crystal	space group	functional	remark	result
barium titanate/YGaO3, (001) orientation, at the in-plane lattice constant of Y0.5Bi0.5GaO3	-	an ML model of a dielectric-dependent hybrid + SOC	this method failed a lab check	electron barrier from BaTiO3 into YGaO3 2.35 eV
orthorhombic Cu4GaTi2	Immm	ML-r²SCAN	-	plasma frequency ωp 3.57 eV
β-Al1.5In0.5O3/β-AlIn0.5Ga0.5O3 on β-Al0.5Ga1.5O3(001)	-	an ML model of a dielectric-dependent hybrid + SOC	this method failed a lab check	hole barrier from β-Al1.5In0.5O3 into β-AlIn0.5Ga0.5O3 -0.30 eV
trigonal FeLa3Te6	P-31c	ML-r²SCAN	-	predicted energy gap 0.39 eV
monoclinic CuKTe2Zn	C2/c	ML-HSE	-	predicted energy gap 1.98 eV
monoclinic LiMgO6SnV	Pc	ML-r2SCAN+U	without LO-TO splitting	top zone-centre optical mode 833 1/cm
cubic Ni13O9Se12W3	P-43m	ML-HSE	-	optical dielectric constant 6.88
Ni3Te	Pm-3m	ML-r2SCAN, quasi-harmonic to first order	-	mean linear thermal expansion coefficient at room temperature from r2SCAN 17.0 ppm/K